Estimated by a model fitted to DFT

alpha-Al2O3, Y on Al's site next to interstitial H
functional: ML-HSE06
binding energy (positive if they attract) (Fermi level at the conduction band's bottom): 0.45 eV

wurtzite AlN, As on N's site next to interstitial H
functional: estimated HSE06
binding energy of the pair in charge state +1: 0.55 eV

anatase TiO2 (I41/amd), Ag at a site normally held by Ti directly beside an extra H atom between lattice sites
functional: ML-HSE06
complex binding energy, Ag_Ti(-3) + H_i(+1) → Ag_Ti–H_i(-2): 0.59 eV

4H-SiC, interstitial C next to interstitial Co
functional: surrogate HSE06
binding energy (Fermi level at the conduction band's bottom): 2.04 eV

α-quartz SiO2 (P3221), nearest-neighbour pair of a single Mg atom replacing Si and a single Ca atom replacing Si
functional: surrogate HSE06
E_B (neutral): 3.9 eV

2H-WS2, single Zr atom replacing W and the Be interstitial on neighbouring sites
functional: surrogate HSE06
charge-conserving binding energy for Zr_W(-2) + Be_i(+2) → Zr_W–Be_i(0): 2.27 eV

zinc-blende GaAs (F-43m), Ti-on-Ga substitution with As occupying one Ga site as its nearest neighbour
functional: ML-HSE06
pair binding energy (As_Ga(0) + Ti_Ga(0) → As_Ga–Ti_Ga(0)): 0.21 eV

monoclinic Ga2O3, one F atom in place of a host O atom adjacent to Na substituting for Ga
functional: ML-HSE06
binding energy (attraction positive) for F_O(+1) + Na_Ga(+1) → F_O–Na_Ga(+2): 0.52 eV

diamond cubic Si (Fd-3m), one P atom in place of a host Si atom as a nearest neighbour of Ag at a site normally held by Si
functional: ML-estimated HSE06
binding energy (positive if they attract) (Ag_Si(-1) + P_Si(+1) → Ag_Si–P_Si(0)): 1.16 eV

m-HfO2, Nb on Hf's site next to interstitial Co
functional: ML-estimated HSE06
binding energy of the pair in charge state -1: 0.41 eV

HfZrO4 (Pc), beryllium in place of one zirconium atom next to fluorine replacing an oxygen atom, an ordered alloy
functional: estimated HSE06
binding energy of the complex formed via Be_Zr(0) + F_O(+1) → Be_Zr–F_O(+1): 0.71 eV

wurtzite ZnO, extra Zn atom between lattice sites and a single Y atom replacing Zn on neighbouring sites
functional: ML-HSE06
binding energy of the +2 complex: -0.57 eV

2H-MoS2, tungsten on the molybdenum site beside chlorine on the sulfur site
functional: estimated HSE06
binding energy (positive if they attract) (Fermi level at mid-gap): -0.01 eV

bixbyite In2O3, 1NN complex of substitutional P on the O site with a single F atom replacing O
functional: ML-HSE06
pair binding energy at total charge +6: -1.28 eV

zinc-blende GaP, Cd_Ga-F_P complex
functional: ML-predicted HSE06
association energy for Cd_Ga(-1) + F_P(+2) → Cd_Ga–F_P(+1): 1.48 eV

CuAu-type InGaAs2, complex of Te in place of one As atom and substitutional Ti on the Ga sublattice, an ordered alloy
functional: ML-estimated HSE06
binding energy (positive if they attract) (Fermi level at the valence band's top): -0.34 eV

Si2N2O (Cmc21), single Nb atom replacing Si in the first coordination shell of the Zn-on-Si substitution
functional: ML-predicted HSE06
reaction energy gain for Nb_Si(+1) + Zn_Si(0) → Nb_Si–Zn_Si(+1): 0.6 eV

diamond-cubic Ge (Fd-3m), sulfur atom occupying a germanium site paired with a lithium interstitial
functional: surrogate HSE06
stabilization energy of the pair in S_Ge(0) + Li_i(+1) + 2 e⁻ → S_Ge–Li_i(-1): 0.65 eV

HfSiO4 (I41/amd), Al at a site normally held by Si paired with Ta on the Si sublattice at nearest-neighbour distance
functional: estimated HSE06
binding energy (attraction positive) for Al_Si(-1) + Ta_Si(0) → Al_Si–Ta_Si(-1): 0.06 eV

bulk hexagonal BN, nearest-neighbour configuration of Sc at a site normally held by B and interstitial C
functional: ML-HSE06
binding energy for E_F pinned at the valence band's top: 1.03 eV

monoclinic ZrO2, sulfur substituting for oxygen next to a tin atom occupying a zirconium site
functional: estimated HSE06
pair binding energy (S_O(+6) + Sn_Zr(0) → S_O–Sn_Zr(+6)): 0.31 eV

rock-salt MgO, Zn_Mg-V_Mg complex
functional: surrogate HSE06
binding energy for Zn_Mg(0) + v_Mg(-1) → Zn_Mg–v_Mg(-1): 0.86 eV

zinc-blende GaSb, Sb in place of one Ga atom paired with a C atom at an interstitial site
functional: ML-predicted HSE06
binding energy for Sb_Ga(+2) + C_i(0) → Sb_Ga–C_i(+2): 0.54 eV

rutile SnO2 (P42/mnm), La_Sn-Y_Sn pair
functional: estimated HSE06
binding energy evaluated at the conduction band's bottom: -0.33 eV

zinc-blende SiGe (F-43m), nearest-neighbor pair of interstitial nitrogen and a Sb_Si substitution, an ordered alloy
functional: ML-predicted HSE06
E_B (neutral): 1.06 eV

cubic BAs, As occupying one B site immediately neighbouring one K atom in an interstitial position
functional: ML-predicted HSE06
neutral-state association energy: 0.44 eV

zinc-blende ZnSe, Y in place of one Zn atom next to a Be interstitial
functional: ML-predicted HSE06
binding energy (positive if they attract) (Fermi level at the valence band's top): -0.7 eV

C (Fd-3m), Li interstitial beside a K interstitial
functional: ML-HSE06
binding energy (positive if they attract) (between neutral defects): 2.9 eV

wurtzite GaN, nearest-neighbor pair of Sn on the Ga site and Li in place of one Ga atom
functional: surrogate HSE06
binding energy (positive if they attract) (Li_Ga(-2) + Sn_Ga(+1) → Li_Ga–Sn_Ga(-1)): 1.01 eV

ZrSiO4 (I41/amd), substitutional Fe on the Si site and a single Zn atom replacing Zr on neighbouring sites
functional: ML-predicted HSE06
binding energy of the complex formed via Fe_Si(-2) + Zn_Zr(-2) → Fe_Si–Zn_Zr(-4): -1.1 eV

InGaZnO4 (P2/m), nearest-neighbour pair of one Na atom in place of a host Ga atom and the Zn-on-Ga substitution, an ordered alloy
functional: estimated HSE06
binding energy (positive if they attract) (between neutral defects): 0.48 eV

ZnTe (F-43m), 1NN complex of Ca substituting for Zn with a single S atom replacing Te
functional: surrogate HSE06
pair binding energy at total charge 0: 0.4 eV